This document contains no calculations or measurements, only machine-learned estimates of what each named method would give. Some random noise has been added.

The ML-estimated HSE06 prediction for the pair dissociation energy (energy needed to split the neutral pair into isolated neutral defects) of one H atom in an interstitial position immediately neighbouring substitutional Se on the Si site in SiGe, ordered as zinc blende (the real alloy is random) is 1.8 eV.
Method: ML-estimated HSE06; property: neutral-pair binding energy; structure: the nearest-neighbour pair of substitutional Au on the Ge site and Cd occupying one Si site in SiGe, ordered as zinc blende (the real alloy is random); value: 1.1 eV.
Going by ML-estimated HSE06, the complex binding energy (sum of the two neutral formation energies minus that of the neutral pair) for the 1NN complex of the Cr interstitial with S at an interstitial site in Si (Fd-3m) should be 0.53 eV.
Next is the 1NN complex of Nb at a site normally held by Ge with interstitial Ni in SiGe, ordered as zinc blende (the real alloy is random), where ML-estimated HSE06 puts the pair binding energy (energy of the isolated neutral defects minus that of the neutral pair) at about 2.1 eV.
The ML-estimated HSE06 functional places the pair binding energy for substitutional La on the Si site next to an extra Mo atom between lattice sites in silicon (remark: all defects neutral) at about 2.3 eV.
Evaluating the interstitial binding energy (relative to the existing neutral cluster and a distant neutral interstitial, positive if bound) for the Nb_i defect added to a monovacancy with two Te substituted in its first shell in germanium with ML-estimated HSE06 gives 2.4 eV.
